Approximate values from a learned model for materials that may not exist

Q: What does ML-hybrid DFT (HSE06) give for Y₂GeS (I4₁/amd, tetragonal)?
A: The predicted band gap Eg is 0.0 eV.

Task: estimate the ML-hybrid DFT (HSE06) result for Sr₂Sn₇Te₁₄PtO₄₆ (C2, monoclinic).
Answer: predicted band gap Eg 3.6 eV

Q: What does ML-hybrid DFT (HSE06) give for Sc8P3OS4 (R-3m)?
A: The predicted band gap Eg is 0.0 eV.

Task: estimate the ML-hybrid DFT (HSE06) result for Li₂BiSbO₆ (P222₁, orthorhombic).
Answer: predicted band gap Eg 2.8 eV

Q: What does ML-hybrid DFT (HSE06) give for ZnZrN (P4/nmm, tetragonal)?
A: The predicted band gap Eg is 0.0 eV.

Q: What does ML-hybrid DFT (HSE06) give for Sr₂TmSc₂Ag₃GeTe₉ (P1̄, triclinic) (remark: 4f levels left out)?
A: The predicted band gap Eg is 1.4 eV.

Task: estimate the ML-hybrid DFT (HSE06) result for K2GeSe3 (Cmc21).
Answer: predicted band gap Eg 2.5 eV

Task: estimate the ML-hybrid DFT (HSE06) result for ordered In₀.₅Ga₀.₅Sb (C2/m, monoclinic).
Answer: predicted band gap Eg 0.0 eV

Q: What does ML-HSE06+D3 give for CsLiSn3SbAuSe7 (P-1)?
A: The predicted band gap Eg is 1.6 eV.

Task: estimate the ML-hybrid DFT (HSE06) result for BaCoNbO₅ (C2/c, monoclinic).
Answer: predicted band gap Eg 2.8 eV

Q: What does ML-hybrid DFT (HSE06) give for K4Pa3NbO12 (P1)?
A: The predicted band gap Eg is 4.6 eV.

Task: estimate the ML-hybrid DFT (HSE06) result for HgReCl6 (P-31c).
Answer: predicted band gap Eg 2.6 eV

Task: estimate the ML-DD-RSH-CAM with spin-orbit coupling result for FrKF2 (I422).
Answer: predicted band gap Eg 10.1 eV

Q: What does ML-hybrid DFT (HSE06) give for Cs₆I₅ (Pmma, orthorhombic)?
A: The predicted band gap Eg is 0.0 eV.

Task: estimate the ML-hybrid DFT (HSE06) result for RbK₂Au₃Pb₂ (P6₂22, hexagonal).
Answer: predicted band gap Eg 0.1 eV

Task: estimate the ML-GW (G0W0 from r2SCAN) result for Ca5PN5 (Pbcm).
Answer: predicted band gap Eg 3.0 eV

Task: estimate the ML-hybrid DFT (HSE06) result for Fr₂AgBiBr₆ (Fm3̄m, cubic).
Answer: predicted band gap Eg 2.1 eV

Q: What does ML-hybrid DFT (HSE06) give for PdSn₃S₈F₄₈ (C2/m, monoclinic)?
A: The predicted band gap Eg is 3.7 eV.

Q: What does ML-hybrid DFT (HSE06) give for ZnReF₆ (P3m1, trigonal)?
A: The predicted band gap Eg is 4.0 eV.

Task: estimate the ML-HSE06+D3 result for PdS₂ (Pbca, orthorhombic).
Answer: predicted band gap Eg 1.0 eV

Task: estimate the ML-hybrid DFT (HSE06) result for YGd₂F₁₁ (Ibam, orthorhombic).
Answer: predicted band gap Eg 2.4 eV

Task: estimate the ML-hybrid DFT (HSE06) result for ScUI₄ (P2/m, monoclinic).
Answer: predicted band gap Eg 0.6 eV

Q: What does ML-hybrid DFT (HSE06) give for Na₂GeS₃ (P1̄, triclinic)?
A: The predicted band gap Eg is 3.4 eV.

Q: What does ML-DD-RSH-CAM with spin-orbit coupling give for NaAlSe2 (I-42d)?
A: The predicted band gap Eg is 4.5 eV.